crystal & space group & case & method & remark & result \\
\hline
Ag3Nb(SO4)2 & C2/m & - & ML-r2SCAN+U & - & electron band mass 1.91 m_e \\
CaGd2Te4 & P2/m & point defect Li_{i} & an ML model of the study of a defect (r2SCAN+rVV10, against HSE06's band edges) & further charges may be stable & defect formation energy at mid-gap under the most favorable growth conditions -0.53 eV \\
TiSi8N12 & P2_1/m & point defect N_{i} & ML-r2SCAN with HSE06 band edges & further charges may be stable & (0/-) CTL above the VBM 2.24 eV \\
Sc6Fe3Mo3Ir4Ru8 & P-6 & - & ML-r2SCAN & - & free-carrier plasma frequency 2.22 eV \\
K2BaCeSeS4 & C2/c & - & ML-r2SCAN+rVV10 & without LO-TO splitting & highest phonon wavenumber at q = 0 (without LO–TO splitting) 367 cm^-1 \\
Cr3B4Mo9C8 & P-4m2 & - & ML-r2SCAN & - & incompressibility 320 GPa \\
Zr3Nb3In2GeB & P3m1 & (10-10) surface plane & ML-r2SCAN & - & vacuum work function 4.08 eV \\
Nb3Al4Cr2Ga4 & Pm & - & ML-r2SCAN & - & incompressibility 123 GPa \\
CeGdH2I4 & P-6m2 & - & ML-r2SCAN+rVV10 & - & electron band mass 24.3 m_e \\
amorphous Ge40Sb25S35 & - & - & an ML model of a learned potential & - & density 4.42 g/cm3 \\
AlInN2 (100) [wurtzite (11-20)]/InSb (110) heterojunction & - & - & ML-r2SCAN+rVV10 with HSE06 band edges & - & ΔEv (AlInN2 relative to InSb) -1.55 eV \\
Bi4PtO4Se4 & C2/m & - & ML-r2SCAN & - & valence-band hole effective mass 0.72 m_e \\
CuAuSb & P4/nmm & Au diffusion via vacancies, path: the easiest & ML-r2SCAN on a learned potential's paths & - & activation barrier for hopping 0.51 eV \\
Na (110)/La2BiO2 (103) interface, coincidence cell 3 & - & - & ML-r2SCAN+rVV10 & this method failed a lab check & work of separation W_sep 0.72 J/m2 \\
Sr2VN3 & Cmce & strontium–vanadium anti-site defect pair, charge: 0 & ML-r2SCAN & - & antisite pair formation energy (nearby sites) 5.85 eV \\
P63mc ZnO(0001)A on I4/mcm TlInSe2(110) & - & - & ML-r2SCAN+rVV10 with HSE06 band edges & - & ΔEv (ZnO relative to TlInSe2) -1.65 eV \\